Estimates for ideal, clean interfaces

* cubic LaPd$_3$ (111)/cubic K$_2$O (111): ML-r2SCAN+rVV10 (remark: this method failed a lab check: work of separation) separation work 0.9 J m⁻²